Estimates, from a fitted model

For each compound: ML-estimated formation energy [eV per atom]; ML-estimated bulk modulus B [gigapascals]; ML-estimated highest Raman-active frequency [THz]; ML-estimated melting point [K]; ML-estimated Debye temperature [K]
Rh₁₇Zr₂, -0.31 242 7.4 2142 429
AgF₂H, -1.4 34.9 46 506 167
NiCo(GeO3)2, -1.7 136 25 1631 489
Er₆IrNa₂O₂₇Y₁₀, -3.6 147 22 2083 440
ClF₂NaO₂, -1.0 18.0 29 386 257
Cr2.04Se2.55O0.45, -0.9 65 12 1377 282
Br₁₇Cs₄Pt₂Ta, -1.2 10.6 7.7 682 105
CaF₆Hf, -4.1 44.6 19 1424 300
Zn2SnS4, -0.79 43.7 11 1249 276
AsIr [Pnma], -0.33 201 8.3 1611 288
Cr3N2, -0.52 267 19 1992 676
AuPt, 0.03 227 4.5 1593 209
FOSm, -4.2 131 14 2456 395
KCu3Se2, -0.54 39.9 6.5 1099 208
As₃Zr, -0.72 103 7.8 1498 352
PrB2, -0.56 137 19 2162 539
In₁₁TlY₃, -0.40 58 4.7 1037 178
Ni₃Y₄, -0.38 64 6.0 1110 207
Ag₃S₂Te, -0.11 36.9 9.3 837 142
Cu2Si, -0.06 134 10 1082 382
LaCo₀.₉₂Fe₀.₀₈O₂.₉₉₂, -2.6 152 20 1934 414
La₃Si₁₁, -0.42 86 13 1475 408
F₄KLi₃, -3.1 48.9 12 1043 519
SGe2, -0.24 34.2 9.7 864 274